ML estimates for materials that may not exist.

P-31m CdAs2O6(10-10) on C2/c Lu2SiO5(10-1) / ML-r²SCAN+rVV10 with HSE06 band edges / VBM of the film relative to the substrate: -1.16 eV
CaS (100) [Fm-3m] on an AlAs (110) [F-43m] substrate, coincidence cell 2 / ML-r²SCAN+rVV10 with HSE06 band edges / VBM of the film relative to the substrate: -1.13 eV